crystal; symmetry; method; result
Zr₂CuAu₃Al₂; P3m1; ML-DFT-r2SCAN; states at the Fermi level 0.435 per eV per atom
Hg₂CdS₃; Cc; ML-DFT-r2SCAN; electron Frohlich coupling 0.339